Predictions of a model fitted to DFT for known or invented materials (not first-principles results)

[ML-DFT (r2SCAN)] a-SiO2/a-HfO2 interface with Dy–Na oxide interlayer (cation ratio 75:25) (remark: a learned potential made the glass; this method failed a lab check; the HfO2 is largely crystalline): V_th shift = -0.805 V
[ML-DFT (r2SCAN)] amorphous SiO2/HfO2 with an oxide layer of 75% Lu and 25% Ce (remark: a learned potential made the glass; this method failed a lab check; the HfO2 is largely crystalline): V_th shift = -0.321 V
[ML-DFT (r2SCAN)] amorphous SiO2/HfO2 with an oxide layer of 50% Dy and 50% In, at 3.6×10¹⁴ cations/cm² (remark: a learned potential made the glass; this method failed a lab check; the HfO2 is largely crystalline): V_th shift = -0.249 V
[ML-DFT (r2SCAN)] a-SiO2/a-HfO2 interface with Zr–Pa oxide interlayer (cation ratio 75:25) (remark: a learned potential made the glass; this method failed a lab check; the HfO2 is largely crystalline): V_th shift = -0.096 V
[ML-DFT (r2SCAN)] amorphous SiO2/HfO2 with an oxide layer of 50% Ge and 50% V, at 10.9×10¹⁴ cations/cm² (remark: a learned potential made the glass; this method failed a lab check; the HfO2 is largely crystalline): V_th shift = -0.179 V
[ML-DFT (r2SCAN)] a-SiO2/a-HfO2 interface with Ga–Ra oxide interlayer (cation ratio 75:25) (remark: a learned potential made the glass; this method failed a lab check; the HfO2 is largely crystalline): V_th shift = -0.373 V
[ML-DFT (r2SCAN)] a-SiO2/a-HfO2 interface with In–Sc oxide interlayer (cation ratio 75:25) (remark: a learned potential made the glass; this method failed a lab check; the HfO2 is largely crystalline): V_th shift = -0.135 V
[ML-DFT (r2SCAN)] amorphous SiO2/HfO2 with an oxide layer of 50% Sm and 50% Rb, at 3.6×10¹⁴ cations/cm² (remark: a learned potential made the glass; this method failed a lab check; the HfO2 is largely crystalline): V_th shift = -1.254 V
[ML-DFT (r2SCAN)] a-SiO2/a-HfO2 interface with Ti–Ge oxide interlayer (cation ratio 75:25) (remark: a learned potential made the glass; this method failed a lab check; the HfO2 is largely crystalline): V_th shift = -0.081 V
[ML-DFT (r2SCAN)] a-SiO2/a-HfO2 interface with Sr–Lu oxide interlayer (cation ratio 50:50) (remark: a learned potential made the glass; this method failed a lab check; the HfO2 is largely crystalline): V_th shift = -0.745 V
[ML-DFT (r2SCAN)] a-SiO2/a-HfO2 interface with Lu–Mo oxide interlayer (cation ratio 75:25) (remark: a learned potential made the glass; this method failed a lab check; the HfO2 is largely crystalline): V_th shift = -0.153 V
[ML-DFT (r2SCAN)] amorphous SiO2/HfO2 with an oxide layer of 50% Ac and 50% Sr, at 10.9×10¹⁴ cations/cm² (remark: a learned potential made the glass; this method failed a lab check; the HfO2 is largely crystalline): V_th shift = -0.920 V
[ML-DFT (r2SCAN)] a-SiO2/a-HfO2 interface with W–Ti oxide interlayer (cation ratio 75:25) (remark: a learned potential made the glass; this method failed a lab check; the HfO2 is largely crystalline): V_th shift = -0.191 V
[ML-DFT (r2SCAN)] a-SiO2/a-HfO2 interface with Cs–Eu oxide interlayer (cation ratio 50:50) (remark: a learned potential made the glass; this method failed a lab check; the HfO2 is largely crystalline): V_th shift = -1.329 V
[ML-DFT (r2SCAN)] amorphous SiO2–HfO2 dielectric stack whose samarium oxide interlayer contains 3.6×10¹⁴ cations per square centimetre (remark: a learned potential made the glass; this method failed a lab check; the HfO2 is largely crystalline): V_th shift = -0.492 V
[ML-DFT (r2SCAN)] amorphous SiO2/HfO2 with an oxide layer of 75% Nd and 25% Ga (remark: a learned potential made the glass; this method failed a lab check; the HfO2 is largely crystalline): V_th shift = -0.461 V
[ML-DFT (r2SCAN)] a-SiO2/a-HfO2 interface with Ho–Y oxide interlayer (cation ratio 75:25) (remark: a learned potential made the glass; this method failed a lab check; the HfO2 is largely crystalline): V_th shift = -0.352 V
[ML-DFT (r2SCAN)] amorphous SiO2/HfO2 with an oxide layer of 50% Ce and 50% Nb (remark: a learned potential made the glass; this method failed a lab check; the HfO2 is largely crystalline): V_th shift = -0.437 V
[ML-DFT (r2SCAN)] amorphous SiO2/HfO2 with an oxide layer of 50% Sr and 50% Po (remark: a learned potential made the glass; this method failed a lab check; the HfO2 is largely crystalline): V_th shift = -1.078 V
[ML-DFT (r2SCAN)] amorphous SiO2/HfO2 with an oxide layer of 75% Ta and 25% Ba (remark: a learned potential made the glass; this method failed a lab check; the HfO2 is largely crystalline): V_th shift = -0.550 V
[ML-DFT (r2SCAN)] a-SiO2/a-HfO2 interface with Ge–Ce oxide interlayer (cation ratio 75:25) (remark: a learned potential made the glass; this method failed a lab check; the HfO2 is largely crystalline): V_th shift = -0.296 V
[ML-DFT (r2SCAN)] amorphous SiO2/HfO2 with an oxide layer of 75% P and 25% Mg (remark: a learned potential made the glass; this method failed a lab check; the HfO2 is largely crystalline): V_th shift = -0.414 V
[ML-DFT (r2SCAN)] a-SiO2/a-HfO2 interface with Dy–Ra oxide interlayer (cation ratio 50:50) (remark: a learned potential made the glass; this method failed a lab check; the HfO2 is largely crystalline): V_th shift = -0.767 V
[ML-DFT (r2SCAN)] a-SiO2/a-HfO2 interface with Be–Ge oxide interlayer (cation ratio 50:50) (remark: a learned potential made the glass; this method failed a lab check; the HfO2 is largely crystalline): V_th shift = 0.089 V
[ML-DFT (r2SCAN)] a-SiO2/a-HfO2 interface with Cs–V oxide interlayer (cation ratio 50:50) (remark: a learned potential made the glass; this method failed a lab check; the HfO2 is largely crystalline): V_th shift = -1.273 V
[ML-DFT (r2SCAN)] amorphous SiO2/HfO2 with an oxide layer of 50% P and 50% Ti (remark: a learned potential made the glass; this method failed a lab check; the HfO2 is largely crystalline): V_th shift = -0.310 V
[ML-DFT (r2SCAN)] a-SiO2/a-HfO2 interface with Pa–Al oxide interlayer (cation ratio 75:25) (remark: a learned potential made the glass; this method failed a lab check; the HfO2 is largely crystalline): V_th shift = -0.107 V
[ML-DFT (r2SCAN)] a-SiO2/a-HfO2 interface with C–Yb oxide interlayer (cation ratio 50:50) (remark: a learned potential made the glass; this method failed a lab check; the HfO2 is largely crystalline): V_th shift = -0.293 V
[ML-DFT (r2SCAN)] a-SiO2/a-HfO2 interface with Ge–Y oxide interlayer (cation ratio 75:25) (remark: a learned potential made the glass; this method failed a lab check; the HfO2 is largely crystalline): V_th shift = -0.118 V
[ML-DFT (r2SCAN)] a-SiO2/UO_x/a-HfO2 (remark: a learned potential made the glass; this method failed a lab check; the HfO2 is largely crystalline): V_th shift = -0.257 V
[ML-DFT (r2SCAN)] a-SiO2/a-HfO2 interface with B–W oxide interlayer (cation ratio 75:25) (remark: a learned potential made the glass; this method failed a lab check; the HfO2 is largely crystalline): V_th shift = -0.197 V
[ML-DFT (r2SCAN)] a-SiO2/a-HfO2 interface with Al–B oxide interlayer (cation ratio 50:50) (remark: a learned potential made the glass; this method failed a lab check; the HfO2 is largely crystalline): V_th shift = 0.027 V